According to ML-r²SCAN0, La3AgO5 (R3m, rhombohedral) has an electronic permittivity of 3.8.

According to ML-hybrid DFT (HSE06), La3InO6 (Cmc21) has an electronic permittivity of 4.0.

According to ML-DFT (r2SCAN), MgSnAs2 (I-42d) has an electronic permittivity by r2SCAN of 10.

According to ML-DFT (r2SCAN), Ga2Y2SnO8 (C2/m, monoclinic) has an electronic permittivity of 3.7.

At the ML-DFT (r2SCAN) level, BaBeTiTe4 (I-4, tetragonal) shows an electronic permittivity by r2SCAN of 8.

According to ML-DFT (r2SCAN), Ca2Gd2O5 (P4/mmm) has an electronic permittivity by r2SCAN of 4.0.

At the ML-DFT (r2SCAN) level, ZnIn2SnO6 (Pna2_1, orthorhombic) shows an electronic permittivity by r2SCAN of 4.3.

According to ML-DFT (r2SCAN), BaAg2ZnF6 (P2_1/c, monoclinic) has an electronic permittivity by r2SCAN of 2.8.

At the ML-DFT (r2SCAN) level, Hf3SnO7 (P2_1/m, monoclinic) shows an electronic permittivity by r2SCAN of 4.9.

According to ML-DFT (r2SCAN), Li7Zn3Ga9O20 (Cmcm, orthorhombic) has an electronic permittivity of 3.4.

According to ML-DFT (r2SCAN), Na3Tc3Se8O4 (R3m) has an electronic permittivity of 6.7.

According to ML-DFT (r2SCAN), RuSbS (P21/c) has an electronic permittivity of 19.

According to ML-hybrid DFT (HSE06), Rb2Sn2Ca3 (R-3m, rhombohedral) has an electronic permittivity of 8.

At the ML-DFT (r2SCAN) level, Sr3Al2MoO9 (P-3m1, trigonal) shows an electronic permittivity by r2SCAN of 4.5.

According to ML-r²SCAN+U and PBEsol+U, Li2AlCrO4 (P2/m, monoclinic) has an electronic permittivity of 3.9.

According to ML-hybrid DFT (HSE06), Ba2Cu3F12 (P-1) has an electronic permittivity of 4.8.